1. marcasite-type CuSe2(001) deposited on tetragonal Ti5Si4(101): ML-r²SCAN+rVV10 shortest distance across 2.30 Å
2. trigonal Te(10-10) deposited on orthorhombic CaZrO3(100), fit 3: ML-r²SCAN+rVV10 shortest distance across 2.53 Å
3. rhombohedral NiTiO3(10-11) deposited on cubic PtSn2(110): ML-r²SCAN+rVV10 shortest distance across 2.14 Å
4. P-3m1 CaMg2As2(0001) on P-3m1 Co2AlSi2(0001): ML-r²SCAN+rVV10 shortest distance across 2.46 Å
5. C2/m CuAl(001) on F-43m GaN(110): ML-r²SCAN+rVV10 shortest distance across 1.88 Å
6. cubic MgAu(100) deposited on orthorhombic SrNbO3(010): ML-r²SCAN+rVV10 shortest distance across 2.16 Å
7. α-W(110) deposited on monoclinic As2Se3(010): ML-r²SCAN+rVV10 shortest distance across 2.47 Å
8. orthorhombic Sc2Te3(001) deposited on tetragonal Cu2HgSiTe4(001), fit 2: ML-r²SCAN+rVV10 shortest distance across 2.60 Å
9. I4/mmm Ba2SnO4(001) on F-43m GaSb(110): ML-r²SCAN+rVV10 shortest distance across 1.87 Å
10. hexagonal Dy(10-10) deposited on rhombohedral GeTe(11-20): ML-r²SCAN+rVV10 shortest distance across 2.75 Å
11. fcc Ni(100) deposited on orthorhombic Ca2Si(100): ML-r²SCAN+rVV10 shortest distance across 2.35 Å
12. monoclinic TiS3(001) deposited on cubic CsF(100): ML-r²SCAN+rVV10 shortest distance across 3.57 Å
13. CsCl-type NdZn(110) deposited on cubic CaO(100): ML-r²SCAN+rVV10 shortest distance across 2.34 Å
14. Pnma Pt2Ge3(100) on P42/mnm TiO2(100): ML-r²SCAN+rVV10 shortest distance across 1.91 Å
15. orthorhombic Ba3P4(110) deposited on cubic ZnGa2O4(100): ML-r²SCAN+rVV10 shortest distance across 2.26 Å
16. cubic NaCl(100) deposited on rhombohedral AlF3(11-20): ML-r²SCAN+rVV10 shortest distance across 2.19 Å
17. cubic RbCl(100) deposited on rhombohedral RbSmO2(10-14): ML-r²SCAN+rVV10 shortest distance across 2.90 Å
18. cubic NaF(100) deposited on hexagonal Sc5Si3(10-10): ML-r²SCAN+rVV10 shortest distance across 2.13 Å
19. hexagonal K3Bi(10-11) deposited on antifluorite Na2Te(110), fit 3: ML-r²SCAN+rVV10 shortest distance across 3.18 Å
20. P63/mmc WS2(0001) on P21/c MoO2(010): ML-r²SCAN+rVV10 shortest distance across 2.99 Å
21. P6/mmm HfB2(10-11) on I4/mmm Ca4Bi2O(001): ML-r²SCAN+rVV10 shortest distance across 2.58 Å
22. orthorhombic GeS(001) deposited on hexagonal Ta2AlC(0001), fit 2: ML-r²SCAN+rVV10 shortest distance across 2.42 Å
23. tetragonal NbAs(101) deposited on cubic BaF2(110), fit 3: ML-r²SCAN+rVV10 shortest distance across 2.07 Å
24. CrB-type NiB(111) deposited on ε-ZnO2H2(001): ML-r²SCAN+rVV10 shortest distance across 1.47 Å
25. cubic LiCl(100) deposited on rhombohedral IrF3(0001): ML-r²SCAN+rVV10 shortest distance across 1.87 Å
26. tetragonal BaSrTi2O6(100) [perovskite (110)] deposited on α-ThSiO4(110): ML-r²SCAN+rVV10 shortest distance across 2.11 Å
27. trigonal MgCl2(0001) deposited on hexagonal WC(10-10): ML-r²SCAN+rVV10 shortest distance across 3.40 Å
28. monoclinic AlNbO4(001) deposited on cubic HfO2(111): ML-r²SCAN+rVV10 shortest distance across 1.95 Å
29. trigonal SrZn2As2(0001) deposited on cubic CoSi2(111): ML-r²SCAN+rVV10 shortest distance across 2.37 Å
30. I4/mcm CuAl2(101) on Fm-3m LiF(100): ML-r²SCAN+rVV10 shortest distance across 2.02 Å
31. P63/mmc PtSn(10-10) on Fd-3m C(111): ML-r²SCAN+rVV10 shortest distance across 2.17 Å
32. Fm-3m Mg2Ge(110) on R-3c MgCO3(10-14): ML-r²SCAN+rVV10 shortest distance across 2.15 Å